formula, space group, case, theory, ionization energy [eV]
KHgF3, Pnma, (100) surface, ML-r²SCAN+rVV10, 6.73